Estimates, from a fitted model

# ML-estimated lattice constant c [ångströms]; ML-estimated Young's modulus [GPa]; ML-estimated melting point T_m [K]
CoTa1.56Nb0.44O6 (P4_2/mnm, tetragonal) is 8.99 224 2000
Si0.4Ge0.6O2 (P3_121, trigonal) is 7.74 80 1400
AlCaCu (P-62m) is 5.23 83 1100
LaGa2Ru2 (I4/mmm, tetragonal) is 10.46 110 1600
Sc3CuSiSe7 (P6_3, hexagonal) is 6.52 76 1400
Ni2CoMoO6 (R3, rhombohedral) is 12.97 162 1500
SrMgP (P6_3/mmc, hexagonal) is 8.54 79 1600
CsLaO2 (R-3m) is 18.92 93 1900